Learned estimates of DFT results (not first-principles results)

orthorhombic AlNaVTi [Pmmm] / ML-r2SCAN / compression modulus: 54 GPa
monoclinic KBC₉N₃F₅ [P2₁/c] / ML-r2SCAN+U / compression modulus: 13.4 GPa
trigonal Cu₂Mn₃La₂Si₉P₁₂ [P3m1] / ML-PBEsol / compression modulus: 109 GPa
RbAlGa2FePb [P42/mnm] / ML-r2SCAN / compression modulus: 32.6 GPa
tetragonal Co₂La₂O₃Te₂ [I4/mmm] / ML-r2SCAN / compression modulus: 76 GPa
CoCr2Te4 [C2/m] / ML-r2SCAN / compression modulus: 56 GPa
Ba3WO6 [P21/c] / ML-r2SCAN+U / compression modulus: 102 GPa
rhombohedral AlNbSiO₅ [R3] / ML-r2SCAN+U / compression modulus: 167 GPa
orthorhombic Pt₂ZnO₃ [Cccm] / ML-r2SCAN+U / compression modulus: 183 GPa
orthorhombic Ti₁₇O₃₂ [Imm2] / ML-r2SCAN / compression modulus: 182 GPa
rhombohedral In₁₂NbTa₃Na₂₆Sb₂₀ [R3c] / ML-r2SCAN+rVV10 / compression modulus: 26.9 GPa
trigonal InMg₂Sr₃ [P-3m1] / ML-r2SCAN / compression modulus: 23.6 GPa